Machine-learning estimates, not calculations

Crystal & Method & Remark & Result \\
\hline
cubic YAg(100)/hexagonal ScTe(10-11) stack & surrogate r²SCAN+rVV10 & - & interface separation energy 1.73 J/m² \\
cubic Pd(111)/cubic NaCl(110) stack & surrogate r²SCAN+rVV10 & this method failed a lab check: work of separation & interface separation energy 0.73 J/m² \\
Cc Cu2GeS3(010) on Pnma Ca2GeO4(010) & surrogate r²SCAN+rVV10 & - & interface separation energy 1.13 J/m² \\
trigonal HfTe2(0001)/monoclinic PrNbO4(22-1) stack & surrogate r²SCAN+rVV10 & this method failed a lab check: work of separation & interface separation energy 0.42 J/m² \\
Ru(0001)/VN(110) & surrogate r²SCAN+rVV10 & this method has passed no lab check, and failed one on pairs that react & work of interfacial separation per unit area 4.28 J/m² \\
Pm-3m PrB6(111) on P21/c MoO2(10-1) & surrogate r²SCAN+rVV10 & - & interface separation energy 1.79 J/m² \\
tetragonal HfSiS(001)/tetragonal TiAl3(101) stack & surrogate r²SCAN+rVV10 & - & interface separation energy 1.4 J/m² \\
Pm-3m YZn(100) on Ibam Ti6Ge5(010) & surrogate r²SCAN+rVV10 & - & interface separation energy 2.78 J/m² \\
hexagonal NbSe2(0001)/rhombohedral BaSiF6(11-20) stack & surrogate r²SCAN+rVV10 & this method failed a lab check: work of separation & interface separation energy 0.22 J/m² \\
orthorhombic CuSbS2(001)/orthorhombic Cu2HgSiS4(010) stack & surrogate r²SCAN+rVV10 & - & interface separation energy 0.68 J/m² \\
orthorhombic Ti9Se2(100)/trigonal HfTe2(0001) stack & surrogate r²SCAN+rVV10 & - & interface separation energy 1.66 J/m² \\
cubic ScAs(100)/tetragonal CaGeN2(001) stack & surrogate r²SCAN+rVV10 & this method failed a lab check: work of separation & interface separation energy 1.8 J/m² \\